Properties predicted by machine learning for real and hypothetical materials (not calculations)

monoclinic Na6ICl5 (space group C2/m) by ML-DFT-HSE06 → predicted energy band gap 5.51 eV
Ag (space group R-3m), dilute Ta solute by ML-r2SCAN+rVV10 → solution energy referenced to the solute's elemental chemical potential 2.25 eV
Mg2Y on AlGaN2(0001) by ML-DFT-r2SCAN → interface energy -0.37 J m⁻²
trigonal Ca3Cd2As2Te2 (space group P-3m1) by ML-r2SCAN+rVV10 → B0 48.7 GPa
In0.5Ga0.5As0.3125P0.6875/In0.1875Al0.8125As0.875P0.125 heterojunction, coherently strained to (001)-oriented InP by ML-HSE06 with spin–orbit coupling (remark: this method failed a lab check) → valence band offset ΔEv (positive if lower in In0.1875Al0.8125As0.875P0.125) 0.19 eV
NaBrVF6 (space group P42nm) by ML-DFT-HSE06 → hole eff. mass 12.9 mₑ
ZrIr4Y2Sn (space group P4/mmm) by ML-DFT-r2SCAN → B0 172 GPa
P63/mmc MnTe(11-20) on P212121 BaSiO3(001) by ML-r2SCAN+rVV10 (remark: this method failed a lab check) → work of separation (WoS) 0.59 J m⁻²
monoclinic La3Mg3AlIrPt4 (space group Cm) by ML-DFT-r2SCAN → shear modulus G 29.8 GPa
Pd(111)/LaGaO3(100) junction by ML-r2SCAN+rVV10 (remark: this method failed a lab check) → work of separation (WoS) 1.47 J m⁻²
In(110)/NiSi(001) junction by ML-r2SCAN+rVV10 (remark: this method failed a lab check) → work of separation (WoS) 1.91 J m⁻²
tetragonal LiMgZnInO4 (space group I-4m2) by ML-r2SCAN, with HSE06's ε∞ → total (electronic + ionic) dielectric constant 11.1
cubic KMg4Mn6O15(110) surface (space group Im-3m) by ML-r2SCAN+U → surface energy per unit area 1.27 J m⁻²
CaSnO3/LaGaO3 on GdScO3(001) by an ML model of a dielectric-dependent hybrid with spin–orbit coupling (remark: this method failed a lab check) → conduction band offset ΔEc (positive if lower in CaSnO3) 1.41 eV
Hg0.5Zn0.5Se/Zn0.3125Mg0.6875Se on InP(110) by ML-HSE06 with spin–orbit coupling (remark: this method failed a lab check) → valence band offset ΔEv (positive if lower in Zn0.3125Mg0.6875Se) 0.84 eV
tetragonal Sr2Ca2Sb2O (space group I4/mmm) by ML-DFT-HSE06 → electronic contribution to the dielectric constant 7.28